# Values estimated by a neural network (not simulated directly)

Q: What does ML-DFT-r2SCAN give for NbFeGe2 (P4/nmm, no. 129)?
A: The ΔH_f is -0.21 eV/atom.

Q: What does ML-r2SCAN+U give for Sc4Al3Ga3O15 (I41/a, no. 88)?
A: The electron effective mass is 1.62 m_e.

Q: What does ML-DFT-r2SCAN give for amorphous Fe58B34Ta8 (remark: a learned potential made the glass)?
A: The density is 8.41 g/cm^3.

Q: What does ML-r2SCAN+rVV10 with HSE06 band edges give for SrMg2Sb2(10-11) on a BaTe(100) substrate?
A: The E_v(SrMg2Sb2) - E_v(BaTe) is 0.99 eV.